Predictions of a model fitted to DFT (not first-principles results)

With ML-r2SCAN, we obtain for a (001)-oriented surface of Pt8Ir3Tm3 (space group #71) a vacuum work function of 4.48 eV. With ML-r2SCAN, we obtain for the (100) surface of Fe9Co6Pd4Pt7 (space group Immm) a vacuum work function of 4.71 eV. Calculations on a (10-110)-oriented surface of TaBi3Ba3O12 (space group #166) with ML-r2SCAN yield a vacuum work function of 4.78 eV. Calculations on a (151)-oriented surface of Pt5Ni (space group #65) with ML-r2SCAN yield a vacuum work function of 5.36 eV. With ML-r2SCAN, we obtain for a (01-12)-oriented surface of Ru3WHf2 (space group #166) a vacuum work function of 4.07 eV. Calculations on a (10-11)-oriented surface of HoGa2 (holmium digallide) (space group #194) with ML-r2SCAN yield a vacuum work function of 3.62 eV. With ML-r2SCAN, we obtain for a (0001)-oriented surface of Zr3C2 (space group #166) a vacuum work function of 4.40 eV. Calculations on a (110)-oriented surface of Pt9Er2N3 (space group #15) with ML-r2SCAN yield a vacuum work function of 4.95 eV. Calculations on the (10-11) surface of TaWC2 (space group P-6m2) with ML-r2SCAN yield a vacuum work function of 4.19 eV. Calculations on a (152)-oriented surface of InCoMn2 (space group #44) with ML-r2SCAN yield a vacuum work function of 4.30 eV. Calculations on a (0001)-oriented surface of TiDySi (space group #166) with ML-PBEsol yield a vacuum work function of 3.00 eV. Calculations on the (211) surface of LuCo4Ge2 (space group P42/mnm) with ML-r2SCAN yield a vacuum work function of 4.31 eV. With ML-r2SCAN, we obtain for a (11-20)-oriented surface of Sc3O (space group #193) a vacuum work function of 3.38 eV. With ML-r2SCAN, we obtain for a (111)-oriented surface of Pd3Gd (space group #221) a vacuum work function of 3.96 eV. With ML-r2SCAN, we obtain for a (110)-oriented surface of PbAg (space group #221) a vacuum work function of 4.06 eV. With ML-r2SCAN, we obtain for a (01-12)-oriented surface of Sc2CaN (space group #166) a vacuum work function of 2.87 eV. With ML-r2SCAN, we obtain for a (110)-oriented surface of V4CuS8 (space group #216) a vacuum work function of 5.56 eV. With ML-r2SCAN, we obtain for a (100)-oriented surface of Ni4Sr3Ge4 (space group #71) a vacuum work function of 3.44 eV. With ML-r2SCAN, we obtain for the (110) surface of ThGdN2 (space group P4/nmm) a vacuum work function of 2.17 eV. Calculations on a (111)-oriented surface of DySbTe (space group #129) with ML-r2SCAN yield a vacuum work function of 4.42 eV. With ML-PBEsol, we obtain for the (11-20) surface of Y2Hf3Zn2 (space group R3m) a vacuum work function of 3.69 eV. Calculations on a (01-12)-oriented surface of Ir5Ru4 (space group #166) with ML-r2SCAN yield a vacuum work function of 5.09 eV. Calculations on a (015)-oriented surface of Ta2Zn (space group #71) with ML-r2SCAN yield a vacuum work function of 4.22 eV. Calculations on a (201)-oriented surface of SnAu2Zn2 (space group #127) with ML-r2SCAN yield a vacuum work function of 4.43 eV.